# Approximate values from a learned model for possibly hypothetical materials

BeOs3Mn4(211) surface (Im-3m) | ML-DFT-r2SCAN | surface energy 2.65 J/m²